Approximate values from a learned model for materials that may not exist (not calculations):

ML-r²SCAN with HSE06 band edges run on beryllium hafnium oxide Be₂Hf₇O₁₆ in R3̄, no. 148, Be vacancy, Δμ at the growth limit of lowest defect ΔHf (remark: further charges may be stable) finished: formation energy with Fermi level in mid gap = 0.41 eV
ML-r²SCAN+rVV10 with HSE06 band edges run on Ta₂C(011̄1)/NbFeSb(110) stack (remark: this method failed a lab check) finished: electron barrier = 0.48 eV
ML-DFT-r2SCAN run on calcium rhodium arsenide CaRh₄As₁₂ in Im3̄, no. 204 finished: bulk modulus = 121 GPa
ML-r²SCAN with hybrid band edges run on a-Ba₀.₇Be₀.₃O on top of GaN (remark: a learned potential made the glass; this method failed a lab check) finished: electron barrier = 1.10 eV
ML-HSE06 with spin–orbit coupling run on In₀.₁₈₇₅Al₀.₁₂₅Ga₀.₆₈₇₅As₀.₇₅P₀.₂₅/CdS interface grown on In₀.₅Al₀.₅As(001) (remark: this method failed a lab check) finished: hole barrier from the first layer into the second = 1.35 eV
ML-DFT-r2SCAN run on ScAl intermetallic in I4̄, no. 82, (321) surface finished: work function = 3.69 eV
ML-DFT-r2SCAN run on Ti2Mn3Sn3Se8 in Pnnm finished: plasma frequency = 1.28 eV
ML-r²SCAN with HSE06 band edges run on magnesium silicon phosphide in Pna2₁, no. 33, Co on the Mg site (remark: further charges may be stable) finished: transition level above valence band (0/-1) = 1.71 eV
ML-DFT-r2SCAN run on TaWNi₄ intermetallic in P6₃mc, no. 186, (202̄1) surface finished: surface energy = 2.94 J/m2
ML-r²SCAN+rVV10 with HSE06 band edges run on Sn(100)/ZrO2-ended cubic perovskite-type BaZrO₃(001) interface finished: electron barrier = 1.46 eV
ML-r²SCAN+rVV10 run on Ba3Al2As4 in C2/c, (001) surface finished: surface energy = 0.67 J/m2
ML-r²SCAN+rVV10 run on Rb2Tl2SnBr6 in C2/m finished: mean electron mass = 0.57 m_e
ML-DFT-HSE06 run on potassium aluminum gallium fluoride K₂AlGaF₈ in I4₁/a, no. 88 finished: electronic permittivity = 1.91
ML-r²SCAN+rVV10 run on C2/m TaAs2(20-1) on Fm-3m TiC(100), fit 2 (remark: this method failed a lab check) finished: work of separation = 1.59 J/m²
ML-r²SCAN+rVV10 run on Nd3S2I5 in Pnma, (010) surface, from the bulk band edges (remark: 4f levels left out) finished: ionization energy = 6.45 eV
ML-DFT-r2SCAN run on calcium hydride in Pnma, no. 62, (102) surface finished: ionization energy = 5.18 eV